compound; theory; remark; electron Schottky barrier [eV]
RhSn2 on top of β-Ga2O3(001); ML-r²SCAN with HSE06 band edges; this method failed a lab check; 0.95
VRh on top of 6H-SiC(0001); ML-r²SCAN with HSE06 band edges; this method failed a lab check; 1.10
Ni2B on top of Ge(111); ML-r²SCAN with HSE06 band edges; this method failed a lab check; 0.61
Lu5Si3 on diamond(001); ML-r²SCAN with HSE06 band edges; this method failed a lab check; 4.20
SrSi on top of c-BN(110); ML-r²SCAN with HSE06 band edges; this method failed a lab check; 1.58
PdBi2 on top of Ga2AsSb(110); ML-r²SCAN with HSE06 band edges; this method failed a lab check; 0.23
ZrN on top of In2AsP(110); ML-r²SCAN with HSE06 band edges; this method failed a lab check; -0.13
Pd2B on top of CdTe(001); ML-r²SCAN with HSE06 band edges; this method failed a lab check; 0.43